| Crystal | Method | Remark | Predicted electronic band gap ignoring tail states [eV] |
|---|---|---|---|
| amorphous Ge26Si14Te60 | ML-r2SCAN+D3 | a learned potential made the glass | 1.05 |